| Formula | Symmetry | Case | Theory | Remark | Result |
|---|---|---|---|---|---|
| a-HfO2 covered by crystalline NiVN2, with 2 interfacial O atoms per nm² | - | - | ML-r²SCAN | a learned potential made the glass | rigid work of separation 2.91 J m-2 |
| Sb2PSe | P2/c | - | ML-HSE | - | estimated E_gap 0.00 eV |
| lead titanate/LaGaxIn1−xO3 (x = 0.75) heterostructure, coherently strained to (001)-oriented LaScO3 | - | - | an ML model of a dielectric-dependent hybrid+SOC | this method failed a lab check | hole barrier from PbTiO3 into LaGa0.75In0.25O3 1.15 eV |
| non-crystalline Ti/W-doped ZrO2 (12 cation % Ti and 7 cation % W) | - | - | ML-r2SCAN+rVV10 | a learned potential made the glass | Young's modulus of elasticity 129 GPa |
| non-crystalline Zn-Ca-W-O (cation ratio Zn:Ca:W = 44:44:12) | - | - | ML-r2SCAN+rVV10 | a learned potential made the glass | formation energy E_f -2.40 eV per atom |
| Y2Al | I4/mcm | - | ML-r²SCAN | - | shear modulus of elasticity 25.9 GPa |
| tetragonal HfTi4Pb3O13 | P4mm, no. 99 | titanium monovacancy (V(Ti)) | ML-HSE | further charges may be stable | (0/-) acceptor level above the valence band 0.50 eV |
| cadmium telluride (111)A deposited on germanium(110), coincidence cell 2 | - | - | ML-r2SCAN+rVV10 with HSE06 band edges | - | hole barrier from CdTe into Ge -0.99 eV |
| Zr2Be8Al2FeNi6 | Cmm2 | - | ML-GGA-PBEsol | - | heat of formation -0.43 eV per atom |
| ZnxCd1−xSe (x = 0.6875)/Zn0.5625Cd0.4375Se0.75Te0.25 heterostructure, coherently strained to (001)-oriented Zn0.875Cd0.125Se | - | - | ML-HSE06+SOC | this method failed a lab check | hole barrier from Zn0.6875Cd0.3125Se into Zn0.5625Cd0.4375Se0.75Te0.25 -0.48 eV |
| monoclinic Mg2ZnHgTe4 | P21, no. 4 | tellurium antisite on the magnesium site (Te(Mg)) | ML-r2SCAN+rVV10 with HSE06 band edges | further charges may be stable | (+/0) donor level above the valence band 0.60 eV |
| tetragonal dipotassium triselenide (K2Se3) | I41/acd, no. 142 | - | ML-HSE | - | estimated E_gap 1.68 eV |
| amorphous S43Sb19Te38 | - | - | ML-r2SCAN+rVV10 | a learned potential made the glass | formation energy E_f -0.02 eV per atom |
| orthorhombic Ca6MnNiO8 | Cmmm, no. 65 | - | ML-r2SCAN+U | - | shear modulus of elasticity 80 GPa |
| bilayer TiBr2 | - | - | ML-r2SCAN+rVV10 | this method failed a lab check | work of separation W_sep 0.201 J m-2 |
| Ti4MoC5 | R-3m | - | ML-r²SCAN | - | heat of formation -0.82 eV per atom |
| non-crystalline gallium-silicon-selenium-sulfur (7 at.% Ga, 6 at.% Si, 19 at.% Se and 68 at.% S) | - | - | ML-r2SCAN+D3 | a learned potential made the glass | energy of formation -0.13 eV per atom |
| non-crystalline Nb-doped Ga2O3 (7 cation % Nb) | - | - | ML-r2SCAN with HSE06's shift | a learned potential made the glass; this method failed a lab check | estimated band gap energy by the Tauc method 3.74 eV |
| orthorhombic aluminium orthoborate (AlBO3) | Ima2, no. 46 | - | ML-PBEsol+U | without LO-TO splitting | highest phonon wavenumber at q = 0 (without LO–TO splitting) 1321 cm^-1 |
| double perovskite tricalcium tungstate | - | - | ML-r²SCAN | - | electronic dielectric permittivity εel (r2SCAN meta-GGA) 4.03 |
| (001) tetragonal ScZrPdZn surface | P4mm, no. 99 | - | ML-r²SCAN | - | work function 4.15 eV |
| (NO4)5KTa6Cl20 | Cm | (010) surface | ML-r²SCAN | - | VBM depth below vacuum 7.54 eV |
| LaScO3 | Pna21 | Mn on Sc's site | ML-r2SCAN with HSE06 band edges | further charges may be stable | (+/0) donor level above the valence band 2.50 eV |
| (112) tetragonal Sc4RuRh3 surface | I4/mmm, no. 139 | - | ML-r2SCAN+rVV10 | - | surface energy per unit area 2.38 J m-2 |